Surrogate-model predictions

Within surrogate HSE06, Mg on Si's site next to S on N's site in Si2N2O [Cmc21] (remark: shallow levels aren't counted) is found to have a transition level above valence band (+1/0) of 0.98 eV.

Si on C's site next to interstitial Cu in C [Fd-3m] was studied in ML-estimated HSE06 (remark: shallow levels aren't counted), where its transition level above valence band (0/-1) equals 4.2 eV.

The lithium–boron complex (Li_Sr–B_Ti) in antiferrodistortive strontium titanate was studied in ML-predicted HSE06 (remark: shallow levels aren't counted), where its transition level above valence band (0/-2) equals 0.7 eV.

Within ML-predicted HSE06, the tin–antimony complex (Sn_In–Sb_Zn) in InGaZnO₄ (IGZO) [P2/m] (ordered alloy phase) (remark: shallow levels aren't counted) is found to have a transition level above valence band (+4/+2) of 1.79 eV.

Interstitial H next to interstitial N in HfO2 [Pca21] was studied in ML-HSE06 (remark: shallow levels aren't counted), where its transition level above valence band (0/-2) equals 4.28 eV.

The vanadium interstitial adjacent to phosphorus on the gallium site in monoclinic gallium oxide was studied in ML-estimated HSE06 (remark: shallow levels aren't counted), where its transition level above valence band (+4/+3) equals 2.58 eV.

Within estimated HSE06, S on N's site next to interstitial H in beta-Si3N4 [P63/m] (remark: shallow levels aren't counted) is found to have a transition level above valence band (+2/0) of 2.28 eV.

The oxygen–boron complex (O_Sn–B_Sn) in romarchite (tin monoxide) was studied in estimated HSE06 (remark: shallow levels aren't counted), where its transition level above valence band (+1/0) equals 0.41 eV.

The tin–niobium complex (Sn_Zn–Nb_Zn) in sphalerite (zinc sulfide) was studied in surrogate HSE06 (remark: shallow levels aren't counted), where its transition level above valence band (0/-1) equals 2.92 eV.

B on C's site next to Pd on C's site in 4H-SiC [P63mc] was studied in ML-estimated HSE06 (remark: shallow levels aren't counted), where its transition level above valence band (+2/+1) equals 0.2 eV.

P on In's site next to Sc on Ga's site in CuAu-I ordered InGaAs2 [P-4m2] (an ordered alloy) was studied in ML-HSE06 (remark: shallow levels aren't counted), where its transition level above valence band (+2/+1) equals 0.43 eV.

Within ML-HSE06, the phosphorus–lithium complex (P_Si–Li_Si) in α-quartz silica (remark: shallow levels aren't counted) is found to have a transition level above valence band (+2/+1) of 0.38 eV.

A vacancy of Al next to interstitial Cl in wurtzite AlN [P63mc] was studied in ML-predicted HSE06 (remark: shallow levels aren't counted), where its transition level above valence band (-2/-4) equals 5.41 eV.

The zinc–phosphorus complex (Zn_Al–P_O) in θ-alumina was studied in surrogate HSE06 (remark: shallow levels aren't counted), where its transition level above valence band (+2/0) equals 2.18 eV.

Within ML-estimated HSE06, the indium–chlorine complex (In_Ga–Cl_N) in GaN (gallium nitride) (remark: shallow levels aren't counted) is found to have a transition level above valence band (+2/0) of 2.89 eV.

Ti on W's site next to a vacancy of W in 2H-WSe2 [P63/mmc] was studied in surrogate HSE06 (remark: shallow levels aren't counted), where its transition level above valence band (0/-1) equals 0.2 eV.

The scandium–nitrogen complex (Sc_B–N_B) in h-boron nitride [P6₃/mmc] was studied in surrogate HSE06 (remark: shallow levels aren't counted), where its transition level above valence band (+1/0) equals 2.04 eV.

The magnesium–germanium complex (Mg_La–Ge_La) in rhombohedral perovskite lanthanum aluminate was studied in ML-estimated HSE06 (remark: shallow levels aren't counted), where its transition level above valence band (-2/-4) equals 5.04 eV.

Within estimated HSE06, the sodium–potassium complex (Naᵢ–K_Mo) in molybdenite (molybdenum disulfide) [P6₃/mmc] (remark: shallow levels aren't counted) is found to have a transition level above valence band (-1/-2) of 0.68 eV.

Interstitial Co next to interstitial Cu in diamond cubic Si [Fd-3m] was studied in ML-predicted HSE06 (remark: shallow levels aren't counted), where its transition level above valence band (+1/0) equals 0.74 eV.

Within ML-HSE06, Zr on In's site next to interstitial Ni in bixbyite In2O3 [Ia-3] (remark: shallow levels aren't counted) is found to have a transition level above valence band (+3/+2) of 1.69 eV.

Within ML-estimated HSE06, Ca on Ge's site next to Zn on Ge's site in alpha-quartz GeO2 [P3121] (remark: shallow levels aren't counted) is found to have a transition level above valence band (0/-1) of 2.54 eV.

The vacancy–copper complex (Va_Hf–Cu_Hf) in hafnon (hafnium silicate) was studied in ML-predicted HSE06 (remark: shallow levels aren't counted), where its transition level above valence band (-5/-6) equals 3.05 eV.

Pd on Ge's site next to Sc on Si's site in zinc-blende SiGe [F-43m] (an ordered alloy) was studied in ML-HSE06 (remark: shallow levels aren't counted), where its transition level above valence band (0/-1) equals 0.43 eV.